Surrogate-model predictions

Zn(10-10) (P6$_{3}$/mmc)/CdTe(100) (F-43m)
functional: estimated r²SCAN+rVV10
remark: this method failed a lab check: work of separation
work of separation per unit area: 0.5 J/m^2

Pb(110) (Fm-3m)/Pd$_{2}$B(101) (Pnnm)
functional: estimated r²SCAN+rVV10
work of separation per unit area: 2 J/m^2

C(0001) (P6$_{3}$/mmc)/Ba$_{2}$Nb$_{5}$O$_{9}$(001) (P4/mmm)
functional: estimated r²SCAN+rVV10
work of separation per unit area: 1 J/m^2

MoN(11-20) (P6$_{3}$mc)/RbAu(110) (Pm-3m)
functional: estimated r²SCAN+rVV10
remark: this method failed a lab check: work of separation
work of separation per unit area: 1.3 J/m^2

Imm2 SrSi6N8(010) on Pnma InSbS3(001)
functional: estimated r²SCAN+rVV10
work of separation per unit area: 0.7 J/m^2

HoHg(100) (Pm-3m)/LaAlO$_{3}$(110) (Pm-3m)
functional: estimated r²SCAN+rVV10
remark: this method failed a lab check: work of separation
work of separation per unit area: 2.1 J/m^2

La(100) (Fm-3m)/KBr(110) (Fm-3m)
functional: estimated r²SCAN+rVV10
remark: this method failed a lab check: work of separation
work of separation per unit area: 0.5 J/m^2

Tb$_{2}$O$_{2}$Te(101) (I4/mmm)/Si(110) (Fd-3m)
functional: estimated r²SCAN+rVV10
work of separation per unit area: 1.2 J/m^2

Re(0001) (P6$_{3}$/mmc)/LaZn$_{5}$(0001) (P6/mmm)
functional: estimated r²SCAN+rVV10
work of separation per unit area: 3.9 J/m^2

Sn$_{2}$S$_{3}$(001) (Pnma)/In$_{6}$S$_{7}$(100) (P2$_{1}$/m)
functional: estimated r²SCAN+rVV10
work of separation per unit area: 0.5 J/m^2

Au(111) (Fm-3m)/CuI(111)B (F-43m)
functional: estimated r²SCAN+rVV10
remark: this method failed a lab check: work of separation
work of separation per unit area: 0.6 J/m^2

CdTe(100) (F-43m)/CoF$_{2}$(110) (P4$_{2}$/mnm)
functional: estimated r²SCAN+rVV10
work of separation per unit area: 0.5 J/m^2

ZrC(100) (Fm-3m)/Ta$_{5}$Si$_{3}$(110) (I4/mcm)
functional: estimated r²SCAN+rVV10
work of separation per unit area: 3.1 J/m^2

Si(100) (Fd-3m)/K$_{2}$Se$_{3}$(010) (Cmc2$_{1}$)
functional: estimated r²SCAN+rVV10
work of separation per unit area: 1.7 J/m^2

Co(0001) (P6$_{3}$/mmc)/PtSb(10-11) (P6$_{3}$/mmc)
functional: estimated r²SCAN+rVV10
work of separation per unit area: 2.9 J/m^2

TaSi$_{2}$(0001) (P6$_{4}$22)/InP(111)A (F-43m)
functional: estimated r²SCAN+rVV10
remark: this method failed a lab check: work of separation
work of separation per unit area: 1.9 J/m^2